Estimates for ideal, clean interfaces

Calculations on Pm-3m CoAl(100) on C2/m Pt3Si(11-1) with ML-r2SCAN+rVV10 yield a W_sep of 4.55 J m⁻².
With ML-r2SCAN+rVV10, we obtain for Mo(110) deposited on Sr2TiO4(001) (remark: this method failed a lab check: a work of adhesion's change between two substrates) a W_sep of 1.32 J m⁻².
Calculations on the HfRu(100)/CoSn2(100) interface with ML-r2SCAN+rVV10 yield a W_sep of 3.38 J m⁻².
Calculations on the PtAl(110)/ZnAl2S4(110) interface with ML-r2SCAN+rVV10 (remark: this method failed a lab check: work of separation) yield a W_sep of 1.17 J m⁻².
Calculations on the Zr5Te6(10-11)/TlInTe2(110) interface with ML-r2SCAN+rVV10 (remark: this method failed a lab check: work of separation) yield a W_sep of 0.81 J m⁻².
Calculations on the SrMg(111)/Ba4Ta2O9(0001) interface with ML-r2SCAN+rVV10 (remark: this method failed a lab check: work of separation) yield a W_sep of 1.05 J m⁻².
With ML-r2SCAN+rVV10, we obtain for Fd-3m HfW2(110) on R-3m LiPb(11-20) a W_sep of 2.41 J m⁻².
With ML-r2SCAN+rVV10, we obtain for the NbAu2(10-11)/ErAuSn(110) interface (remark: this method failed a lab check: work of separation) a W_sep of 2.8 J m⁻².